Surrogate-model predictions

{"compound": "B-ended rhombohedral MoB2-structured MoB2(0001) with a Mo(110) overlayer", "method": "ML-predicted r2SCAN+rVV10", "remark": "this method has passed no lab check, and failed one on pairs that react", "ideal work of separation (W_sep) [J/m²]": 4.8}
{"compound": "marcasite-type NiSb2(101)/orthorhombic LaRh(001) stack", "method": "ML-predicted r2SCAN+rVV10", "separation work [J/m²]": 2.09}
{"compound": "trigonal Sb2Te(0001)/orthorhombic K2Se3(110) stack", "method": "ML-predicted r2SCAN+rVV10", "remark": "this method failed a lab check: work of separation", "separation work [J/m²]": 0.26}
{"compound": "rhombohedral NiS(11-20)/hexagonal SrAg5(0001) stack", "method": "ML-predicted r2SCAN+rVV10", "separation work [J/m²]": 1.72}
{"compound": "tetragonal NbP(101)/rhombohedral Sr2NBr(0001) stack", "method": "ML-predicted r2SCAN+rVV10", "remark": "this method failed a lab check: work of separation", "separation work [J/m²]": 0.32}
{"compound": "α-Th(100)/cubic Ca3BiN(110) stack", "method": "ML-predicted r2SCAN+rVV10", "remark": "this method failed a lab check: work of separation", "separation work [J/m²]": 0.81}
{"compound": "Pm-3n Nb3Sn(111) on P-3m1 Ni2In3(0001)", "method": "ML-predicted r2SCAN+rVV10", "separation work [J/m²]": 3.22}
{"compound": "cubic YB6(110)/cubic ThO2(110) stack", "method": "ML-predicted r2SCAN+rVV10", "remark": "this method failed a lab check: work of separation", "separation work [J/m²]": 2.55}
{"compound": "Cmcm CrB(111) on P42/mnm CrO2(110)", "method": "ML-predicted r2SCAN+rVV10", "separation work [J/m²]": 2.36}
{"compound": "tetragonal NbAs(001)/hexagonal TaSi2(0001) stack", "method": "ML-predicted r2SCAN+rVV10", "separation work [J/m²]": 4.97}
{"compound": "cubic RbF(100)/cubic CdSe(100) stack", "method": "ML-predicted r2SCAN+rVV10", "separation work [J/m²]": 0.38}
{"compound": "cubic FeNi3(111)/hexagonal LiPd(10-10) stack", "method": "ML-predicted r2SCAN+rVV10", "separation work [J/m²]": 3.39}
{"compound": "Fd-3m Ti2C(110) on Pnma ScAlO3(100)", "method": "ML-predicted r2SCAN+rVV10", "remark": "this method failed a lab check: work of separation", "separation work [J/m²]": 2.24}
{"compound": "Hf-ended orthorhombic perovskite-structured SrHfO3(010) with a Mg(0001) overlayer", "method": "ML-predicted r2SCAN+rVV10", "remark": "this method failed a lab check: a work of adhesion's change between two substrates", "ideal work of separation (W_sep) [J/m²]": 0.81}
{"compound": "I4/mcm Pt3Ge(112) on Pm-3m PrHg(100)", "method": "ML-predicted r2SCAN+rVV10", "separation work [J/m²]": 3.99}
{"compound": "Na(110) on NbC(001) (rock salt structure)", "method": "ML-predicted r2SCAN+rVV10", "remark": "this method has passed no lab check, and failed one on pairs that react", "ideal work of separation (W_sep) [J/m²]": 0.93}